Estimates, from a fitted model

Columns: ML-estimated fundamental gap [eV]; ML-estimated Young's modulus [GPa]
Li2TiCl6: 2.84, 26.6
silver titanium bromide (Ag₂TiBr₆): 1.72, 21.0
bismuth yttrium selenide (Bi₁.₅₉Y₀.₄₁Se₃): 0.46, 52
Te0.3O0.7: 3.09, 81
praseodymium yttrium sulfide (PrY₃S₆): 2.31, 87
aluminum indium phosphide (Al₀.₈In₀.₂P): 2.41, 112
MgCrSe4: 0.97, 63
Tl2Se0.75S2.25: 1.41, 26.6